{"compound": "InAlSe3S2", "space_group": "Pm", "method": "ML-r²SCAN", "remark": "without LO-TO splitting", "maximum zone-center phonon frequency (no LO-TO splitting) [cm⁻¹]": 461}